crystal; theory; remark; E_c − E_F at the interface [eV]
Fm-3m La(111) on I-43d Bi4Ge3O12(110); ML-r²SCAN+rVV10 with HSE06 band edges; this method failed a lab check; 1.2